Estimates, from a fitted model

Columns: ML-estimated formation enthalpy [eV/at.]; ML-estimated Young's modulus [gigapascals]; ML-estimated volume per atom [Å^3]; ML-estimated linear thermal expansion coefficient [10⁻⁶/K]
PrW2O3F9: -3.0, 48.0, 14.60, 16
zirconium tetraiodide: -1.0, 17.2, 41.2, 29
Zn3Ag2S4: -0.66, 65, 19.88, 10
NiWC: -0.06, 360, 10.59, 7.5
Al5Cu3: -0.18, 135, 14.88, 17
Na9N1.01S2.99: -0.9, 47.3, 20.7, 31
VAg2: 0.16, 110, 16.18, 15
Li3TmO3: -2.8, 165, 10.30, 16
AgCoF4: -1.8, 52, 13.10, 15
ZrSc2CoSi2C: -0.9, 225, 15.36, 9
Mn3Fe2S8: -0.71, 86, 17.74, 15
GdGa3: -0.58, 99, 19.51, 17
barium gallate: -2.6, 97, 15.55, 9